Surrogate-model predictions for real and hypothetical materials (not simulated directly).

With ML-r2SCAN meta-GGA, we obtain for Gd2CoGe2 (space group C2/m) a volume per atom of 20.3 Å³/atom.